Estimates, from a fitted model

For each compound: ML-estimated Debye temperature [K]; ML-estimated linear expansion coefficient [10⁻⁶/K]; ML-estimated microhardness [GPa]; ML-estimated formation enthalpy [eV/atom]
Ga2Mo3C 348 8.9 5.5 -0.15
F0.24Rh0.76 396 10.1 2.62 -0.49
AlTe (aluminum telluride) 199 16.2 0.71 -0.52
Cr0.22Ru0.78 intermetallic 490 8.6 4.32 0.03
SrBiPt intermetallic 177 15.6 2.41 -0.83
LuNi0.68Si1.565Sn1.565 313 12.5 4.96 -0.51
CaOs4As12 (calcium osmium arsenide) 350 8.7 7.9 -0.35
LaSBi 213 15.1 2.00 -1.65
CaMn2Co4Si4 (calcium manganese cobalt silicide) 497 10.9 10.8 -0.48
CaNi2Sb8 240 13.8 3.82 -0.28
Y4Mn2PtS10 (yttrium manganese platinum sulfide) 290 11.9 3.33 -1.72
NdIn2Si2 268 12.3 3.55 -0.41
Zr3Sb (zirconium antimonide) 213 9.6 5.4 -0.63
Cs2Se (cesium selenide) 114 34.9 0.401 -1.32
Lu(HO)3 392 13.8 3.96 -2.07
cubic Ni0.95Co0.05S2 (nickel cobalt sulfide) (space group Pa-3) 424 12.3 7.0 -0.43
As2Y2P2Mo 347 10.4 6.0 -1.07
RbAgSnTe3 (rubidium silver tin telluride) 131 26.8 0.99 -0.49
CeAlAs (cerium aluminum arsenide) 289 12.4 5.1 -1.09
HoIn5Ni intermetallic 235 16.8 2.13 -0.38
SbIrSe4 (space group I41md) 203 12.0 2.18 -0.33
YNi2B2Si 518 9.2 12.3 -0.64
Ba0.97Yb0.03Ir2Si2 (barium ytterbium iridium silicide) 272 9.6 8.3 -0.87
Cr5SiB2 697 9.5 15.4 -0.38